Machine-learning estimates for possibly hypothetical materials:

With an ML model of a learned potential, we obtain for amorphous As36Si12Te47Se5 a density of 4.81 g/cm³. Calculations on melt-quenched amorphous As34Ge16Si6S44 with an ML model of a learned potential yield a density of 3.19 g/cm³. With an ML model of a learned potential, we obtain for melt-quenched amorphous 72SiO2–14.3Sc2O3–13.7MgO (mol%) a density of 2.63 g/cm³. With an ML model of a learned potential, we obtain for melt-quenched amorphous Ge23Ga8Te36As33 a density of 5.09 g/cm³. Calculations on melt-quenched amorphous Ge23Te39Se38 with an ML model of a learned potential yield a density of 4.69 g/cm³. With an ML model of a learned potential, we obtain for melt-quenched amorphous Ge33Si49Se18 a density of 4.03 g/cm³. Calculations on amorphous As41S59 with an ML model of a learned potential yield a density of 2.99 g/cm³. Calculations on melt-quenched amorphous Si0.69Ta0.31O1.287N0.578 with an ML model of a learned potential yield a density of 4.26 g/cm³. Calculations on melt-quenched amorphous As50Te7Se43 with an ML model of a learned potential yield a density of 4.41 g/cm³. With an ML model of a learned potential, we obtain for melt-quenched amorphous 90.1SiO2–6.6Sc2O3–3.3Y2O3 (mol%) a density of 2.47 g/cm³. Calculations on melt-quenched amorphous 43Al2O3–43.8SiO2–13.3Ta2O5 (mol%) with an ML model of a learned potential yield a density of 3.61 g/cm³. Calculations on melt-quenched amorphous 90.7SiO2–9.3Sc2O3 (mol%) with an ML model of a learned potential yield a density of 2.35 g/cm³. With an ML model of a learned potential, we obtain for amorphous Ge38As14Se48 a density of 4.52 g/cm³. Calculations on a-SiAlTiOxNy (Si:Al:Ti = 50:45:5, O:N = 74:26) with an ML model of a learned potential yield a density of 2.75 g/cm³. Calculations on melt-quenched amorphous Ge53Te47 with an ML model of a learned potential yield a density of 5.37 g/cm³. Calculations on amorphous Ga28Si11Se61 with an ML model of a learned potential yield a density of 4.08 g/cm³. With an ML model of a learned potential, we obtain for amorphous Sb14S63Te23 a density of 3.85 g/cm³. Calculations on melt-quenched amorphous 48.6Ta2O5–28.6Al2O3–13.3La2O3–9.5SiO2 (mol%) with an ML model of a learned potential yield a density of 5.98 g/cm³. Calculations on amorphous As95La5 oxynitride with 15% N with an ML model of a learned potential yield a density of 4.00 g/cm³. With an ML model of a learned potential, we obtain for melt-quenched amorphous Ge6Sb6Se74Te14 a density of 4.55 g/cm³. Calculations on melt-quenched amorphous Sb23As24Se53 with an ML model of a learned potential yield a density of 4.80 g/cm³. With an ML model of a learned potential, we obtain for melt-quenched amorphous As46Ge13S41 a density of 3.44 g/cm³. With an ML model of a learned potential, we obtain for melt-quenched amorphous 58SiO2–28.4MgO–13.6Al2O3 (mol%) a density of 2.51 g/cm³. Calculations on amorphous Al73Si27 oxynitride with 36% N with an ML model of a learned potential yield a density of 2.92 g/cm³. With an ML model of a learned potential, we obtain for melt-quenched amorphous 84.4TeO2–15.6Y2O3 (mol%) a density of 4.73 g/cm³. With an ML model of a learned potential, we obtain for melt-quenched amorphous As18Ge4Se78 a density of 4.14 g/cm³. With an ML model of a learned potential, we obtain for melt-quenched amorphous As19S47Se34 a density of 3.19 g/cm³. Calculations on amorphous Sb13Si4Se41Te42 with an ML model of a learned potential yield a density of 5.14 g/cm³. Calculations on melt-quenched amorphous Si0.57Al0.39Y0.04O0.892N0.595 with an ML model of a learned potential yield a density of 2.91 g/cm³. With an ML model of a learned potential, we obtain for amorphous Sb29S40Se31 a density of 4.31 g/cm³. With an ML model of a learned potential, we obtain for melt-quenched amorphous Ge39Si15Se35Te11 a density of 4.32 g/cm³. With an ML model of a learned potential, we obtain for amorphous S60Mo21Y19 oxide a density of 3.49 g/cm³.